Machine-learning estimates, not calculations

According to surrogate r2SCAN+rVV10, YB₂ (101̄1) on top of OsSb₂ (101) (remark: this method failed a lab check: work of separation) has a work of separation of 2.53 J m-2.
At the surrogate r2SCAN+rVV10 level, a Li (110)/WO₃ (1̄01) stack (remark: this method failed a lab check: a work of adhesion's change between two substrates) shows a work of separation of 2.07 J m-2.
According to surrogate r2SCAN+rVV10, Te (101̄0) on top of Al₂TiO₅ (010) has a work of separation of 0.31 J m-2.
At the surrogate r2SCAN+rVV10 level, P63/mcm Hf5Ge3(10-11) on P-3m1 Ni2In3(0001) shows a work of separation of 2.46 J m-2.
According to surrogate r2SCAN+rVV10, FePd (001) on top of NdRhO₃ (100) (remark: this method failed a lab check: work of separation) has a work of separation of 3.8 J m-2.
At the surrogate r2SCAN+rVV10 level, P6/mmm NbAu2(10-10) on Pnma LaRhO3(110) (remark: this method failed a lab check: work of separation) shows a work of separation of 4.76 J m-2.
According to surrogate r2SCAN+rVV10, Pm-3m MgPd(110) on Cmcm Sr2Ta2O7(010) (remark: this method failed a lab check: work of separation) has a work of separation of 0.88 J m-2.
According to surrogate r2SCAN+rVV10, I-42d MgGeP2(110) on Fm-3m Mg2Ge(110) has a work of separation of 1.27 J m-2.